Neural-network predictions for known or invented materials (not calculations):

Crystal	Symmetry	Functional	Effective mass of holes [m0]
trigonal PuNaAgCl6	No. 163	ML-r²SCAN+rVV10	4.3
rhombohedral Cs4CaGeBiSe2I7	No. 160	ML-r²SCAN+rVV10	1.26
tetragonal MoNa4Se5	No. 79	ML-r²SCAN	1.89
Ba2RaV3Ga3O15	Cc	ML-r²SCAN	13.9